Learned estimates of DFT results for real and hypothetical materials.

With ML-r²SCAN+rVV10, we obtain for triclinic Sb$_{15}$Te$_{2}$S$_{16}$Br$_{15}$(30-2) (#1) a surface energy of 0.2 J/m².

With ML-r2SCAN, we obtain for monoclinic AgZrGe$_{2}$O$_{7}$ (#5) an electronic permittivity by r2SCAN of 4.7.

Calculations on monoclinic Re$_{9}$Bi$_{2}$Sb$_{4}$O$_{36}$ (#10) with ML-r2SCAN yield a formation energy of -1.6 eV per atom.

Calculations on non-crystalline Al$_{0.65}$Mg$_{0.15}$Hf$_{0.13}$Si$_{0.07}$O$_{1.349}$N$_{0.117}$ with ML-r²SCAN+rVV10 (remark: a learned potential made the glass) yield a Young's modulus of 149 GPa.

Calculations on manganese dissolved at low concentration in hexagonal iridium (#194) with ML-r2SCAN yield a heat of solution from its element of -0.9 eV.

With ML-r2SCAN, we obtain for the (102) surface of Hg2TcO4 (I-42m) a surface energy of 0.2 J/m².

With ML-r²SCAN with HSE06's shift, we obtain for non-crystalline 68.1Ta$_{2}$O$_{5}$·16.8BaO·15.1TiO$_{2}$ (remark: a learned potential made the glass; this method failed a lab check) a predicted Tauc gap of 4.5 eV.

Calculations on hexagonal BaMgAsH (#186) (300 K) with ML-r2SCAN yield an isotopically pure lattice thermal conductivity of 6 W/(m K).

Calculations on monoclinic BaAlBi$_{2}$(100) (#15) with ML-r²SCAN+rVV10 yield a work function of 3.5 eV.

With ML-r2SCAN, we obtain for orthorhombic GdMgGaO$_{4}$ (#62) a hole mass of 3.0 m_e.

Calculations on cubic LaAlO$_{3}$(110) covered by cubic BaF$_{2}$(110) with ML-r²SCAN+rVV10 (remark: this method failed a lab check) yield a work of separation of 0.9 J/m².

Calculations on a-Ta$_{67}$Ni$_{17}$Ti$_{16}$ with ML-r2SCAN (remark: a learned potential made the glass) yield a formation energy of 0.1 eV/atom.

Calculations on a Nd$_{0.8}$In$_{0.2}$O$_{1.5}$ gate dielectric on GaN with ML-r²SCAN with hybrid band edges (remark: a learned potential made the glass; this method failed a lab check; 4f levels left out) yield an electron barrier of 0.5 eV.

Calculations on monoclinic NiCr$_{2}$Si$_{2}$O$_{8}$ (#15) with ML-r²SCAN+U+rVV10 yield a predicted band gap of 2.8 eV.

Calculations on potassium on the palladium site (K$_{\mathrm{Pd}}$) in triclinic K$_{4}$CuPdSe$_{2}$S$_{2}$ (#2) with ML-r²SCAN with HSE06 band edges (remark: further charges may be stable) yield a transition level above valence band (0/-1) of 0.7 eV.

Calculations on Y15Pd2Ru5Au12 (Cm) with ML-r2SCAN yield a plasma frequency of 2.6 eV.

With ML-r²SCAN+rVV10, we obtain for the (010) surface of CrTaSe4 (P2/m) a surface energy of 0.4 J/m².

With ML-r²SCAN+rVV10, we obtain for KNaBaO2 (P21/m) a predicted band gap of 3.0 eV.

Calculations on S$_{\mathrm{i}}$ migration in rhombohedral CdGaAsS (#160) (path: the easiest) with ML-HSE06 on a learned potential's paths yield a migration barrier of 0.5 eV.

With ML-r²SCAN+rVV10, we obtain for monolayer Bi2Te3 on Ru(10-11) a unrelaxed work of separation of 3.0 J/m².

With ML-r2SCAN, we obtain for orthorhombic Sr$_{3}$Ca$_{2}$Ni$_{2}$AgRh (#62) a shear modulus of 18 GPa.

Calculations on amorphous As89Al11 oxide with ML-r2SCAN (remark: a learned potential made the glass) yield a predicted gap with tail states of 3.3 eV.

Calculations on orthorhombic Cs$_{2}$RbBiTe$_{3}$ (#62) with ML-r²SCAN+rVV10 yield an electron effective mass of 1.0 electron masses.

With ML-r²SCAN+rVV10 with HSE06 band edges, we obtain for the hexagonal Si$_{3}$N$_{4}$(10-10)/orthorhombic MgTi$_{2}$O$_{5}$(001) interface a valence offset (film less substrate) of 1.8 eV.